Crystal; Space group; Method; Result
Li2S; Fm-3m; ML-r2SCAN; vibrational free energy (1000 K) -232 meV/atom
HfTiRh2; P4/mmm; ML-r2SCAN; width of hyperbolic range 0.000 eV